Formula	Symmetry	Method	Electron effective mass [m_e]
rhombohedral LaMg3P3	R-3	ML-r2SCAN meta-GGA	0.64
HfVF6	Fm-3m	ML-r2SCAN+U	1.54
monoclinic CaReN3	C2/c	ML-r2SCAN meta-GGA	2.8
tetragonal Li2Mg6CuN5	P4_2mc	ML-r2SCAN meta-GGA	0.40